Predictions of a model fitted to DFT for known or invented materials (not calculations)

ML-r2SCAN+rVV10 run on KLiBi8H6C4O8 (space group P2_1/c, No. 14) finished: predicted band gap = 1.10 eV
ML-r2SCAN run on La dissolved in Pd at 500 K finished: free energy of segregation to grain boundaries = -0.97 eV
ML-r2SCAN run on Ti4Nb4SiC3 (space group Cmm2, No. 35) finished: energy of formation = -0.66 eV/atom
ML-r2SCAN run on Cu on Ge(001) finished: interface energy = 1.04 J/m²
ML-HSE06 run on Sr2MgCdAs2Se (space group R3m), Pr on Sr's site (remark: further charges may be stable; 4f levels left out) finished: transition level above valence band (+1/0) = 1.70 eV
ML-r2SCAN run on Ca5YO6 (space group C2/m), (131) surface finished: surface energy = 0.71 J/m2
an ML model of a dielectric-dependent hybrid + SOC run on BiAlxY1−xO3 (x = 0.25)–LaScO3 heterointerface on a (001) Ba0.5Sr0.5TiO3 substrate (remark: this method failed a lab check) finished: hole barrier from the first layer into the second = 0.98 eV
an ML model of a learned potential run on melt-quenched amorphous 64Ta2O5–36Ga2O3 (mol%) finished: density = 5.85 g/cm³
ML-r2SCAN and r2SCAN+rVV10 run on Lu2VPbSe6 (space group P-1, No. 2) finished: electronic permittivity = 10.2
ML-r2SCAN+U run on BaMnBr4 (space group Cmc2_1, No. 36) finished: mean electron mass = 1.70 m_e
ML-r2SCAN+rVV10 run on AgGaPo2(10-10) surface (space group P3m1, No. 156) finished: surface energy = 0.26 J/m2
ML-r2SCAN run on W (space group Im-3m, No. 229), dilute As impurity finished: heat of solution from its element = 1.93 eV